Estimates, from a fitted model

# ML-estimated direct gap [electron volts]; ML-estimated melting point [K]; ML-estimated bandgap [electron-volts]
Si0.06Ge0.9Pb0.036Sn0.004 = 0.55 900 0.48
Cs2NNa = 1.13 600 0.93
CuO16V4W2Y2 = 1.30 1700 1.24
BaCs2O8V2Zn = 4.72 1400 3.56
Al6CS11Tl = 3.62 1100 3.12
Be2Si = 2.88 1600 1.05
BiS0.5Se0.5I = 1.44 800 1.36
P-3m1 C2K2Ni = 2.03 1100 1.93
Tl2In1.94Ga0.06SeS3 = 2.32 980 2.29
Ge2K2S8Sr3 = 3.61 1300 3.37
Al0.1In0.9As = 0.82 1200 0.62
BaCsPSe4 = 2.68 1100 2.85
Br3NbO = 2.37 580 2.32
Ge3P3Rh = 1.43 1300 1.22